These calculated values have been blurred a little, so none is exact

[approximate HSE06] 4H-SiC in P63mc, Sc in place of one Si atom beside a B_C substitution (remark: B_C–Sc_Si can rearrange into a lower defect): binding energy with the Fermi level at the conduction band's bottom = -1.23 eV
[approximate HSE06] HfZrO4 in Pc, O monovacancy with the Sr_Hf substitutional defect as its nearest neighbour, an ordered alloy (remark: the host may rearrange around Sr_Hf–v_O(+2); the host may rearrange around Sr_Hf(+2)): binding energy (positive if they attract) (Fermi level at the host's own trapped hole's level) = 0.33 eV
[approximate HSE06] HfO2 in Pca21, vacancy left by a missing O atom adjacent to La substituting for Hf: binding energy for E_F pinned at mid-gap = 1.3 eV
[approximate HSE06] wurtzite AlN, V_N vacancy: 0/-1 ionization level above the VBM = 4.72 eV
[approximate HSE06] α-quartz SiO2, As in place of one Si atom paired with a B_Si substitution: binding energy (Fermi level at mid-gap) = 1.34 eV
[approximate HSE06] corundum (Al2O3), nearest-neighbour pair of the Zn_Al substitutional defect and a single H interstitial: binding energy of the pair in charge state 0 = 0.65 eV
[approximate r2SCAN] bcc Ta, interstitial He atom: migration energy (in all three dimensions) = 0.18 eV
[approximate HSE06] β-Si3N4, nearest-neighbour pair of Mg on the Si sublattice and the C_Si substitutional defect: transition level above valence band (0/-1) = 2.42 eV